Compound, Theory, Remark, Work of separation [J/m²]
Cr3C2(001) on an Ag2BaGeS4(001) substrate, ML-r2SCAN+rVV10, this method failed a lab check, 2.1
CoSi(100) on a Te(10-10) substrate, ML-r2SCAN+rVV10, this method failed a lab check, 1.4
W2B(101) on a Ba2TiO4(001) substrate, ML-r2SCAN+rVV10, this method failed a lab check, 1.5
BaSiF6(11-20) on a Nb(100) substrate, ML-r2SCAN+rVV10, this method failed a lab check, 0.8